Estimates, from a fitted model

# ML-estimated band gap E_g [eV]; ML-estimated coefficient of linear thermal expansion [10⁻⁶ K⁻¹]
Cs3Sb1.72Bi0.28Cl9: 2.86 34.4
Si0.46Ge0.54: 1.02 4.1
Be0.95Ba0.05Zn2Te3: 2.64 8.9
CaBiO2F: 3.52 14.8
CuIn0.81Ga0.19S2: 1.59 8.8
Sr1.6Eu0.4Si: 0.76 16.2
Ti0.71Ge0.29O2: 3.15 7.5
LuTl6Fe2I3Cl10: 2.45 22.7